{"compound": "SiTe2(01-11)/TaAs(001) interface, fit 3", "method": "ML-r²SCAN+rVV10", "remark": "this method failed a lab check", "ideal work of separation (W_sep) [J m-2]": 3.10}
{"compound": "VNi3(112)/rhombohedral Ga2O3(01-12) interface", "method": "ML-r²SCAN+rVV10", "remark": "this method failed a lab check", "ideal work of separation (W_sep) [J m-2]": 2.58}